These calculated values have been blurred a little, so none is exact

With approximate HSE06, we obtain for the Au_Si-Se_Si pair in silicon a binding energy (positive if they attract) (between neutral defects) of 2.03 eV.

With approximate HSE06, we obtain for a C atom occupying a Ga site paired with Mg substituting for Ga in wurtzite GaN a binding energy for all-neutral constituents of 3.72 eV.